Estimates from a network trained on simulations for possibly hypothetical materials (not calculations).

Q: What does ML-r²SCAN give for tetragonal Pd8Bi2Sb (No. 123)?
A: The best-axis ρλ is 12.3 ×10⁻¹⁶ Ω m².